At the ML-r²SCAN+D3 level, a-S82Se11Si7 (remark: a learned potential made the glass) shows an energy of formation of -0.09 eV per atom.
At the ML-r2SCAN level, amorphous Si75Al21Ti4 oxynitride with 24% N (remark: a learned potential made the glass) shows an energy of formation of -2.44 eV per atom.
At the ML-r²SCAN+D3 level, a-Ge69Sb11Se20 (remark: a learned potential made the glass) shows an energy of formation of -0.03 eV per atom.
According to ML-r²SCAN+D3, amorphous Sb19Si11As51Se19 (remark: a learned potential made the glass) has an energy of formation of -0.02 eV per atom.